Predictions of a model fitted to DFT for known or invented materials.

Calculations on tetragonal La$_2$YCoIn (space group P4/mmm) with ML-DFT-r2SCAN yield a formation energy with spin-orbit coupling of -0.33 eV/atom.

With ML-DFT-r2SCAN, we obtain for tetragonal TiNbAu (space group P4/nmm) a formation energy with spin-orbit coupling of -0.30 eV/atom.

Calculations on rhombohedral Rb$_2$Sr$_4$In$_2$Au$_3$ (space group R3m) with ML-DFT-r2SCAN yield a formation energy with spin-orbit coupling of -0.50 eV/atom.

With ML-DFT-r2SCAN, we obtain for Sr7TbNi32Ge32 (space group Pmmm, no. 47) a formation energy with spin-orbit coupling of -0.39 eV/atom.

With ML-r2SCAN+rVV10, we obtain for Sb3Se4 (space group C2/m) a formation energy with spin-orbit coupling of -0.18 eV/atom.

Calculations on tetragonal RbTlCa$_2$F$_6$ (space group P4$_2$/mmc) with ML-DFT-r2SCAN yield a formation energy with spin-orbit coupling of -3.46 eV/atom.

Calculations on Pt5Sn4Ti (space group P4) with ML-DFT-r2SCAN yield a formation energy with spin-orbit coupling of -0.57 eV/atom.

Calculations on orthorhombic Sc$_5$TiMg$_6$ (space group Immm) with ML-DFT-r2SCAN yield a formation energy with spin-orbit coupling of -0.04 eV/atom.